Surrogate-model predictions

ML-predicted r²SCAN+rVV10 predicts that L-Mg2NF(001) deposited on cubic CsPbCl3(100) has an ideal work of separation of 0.7 J m-2.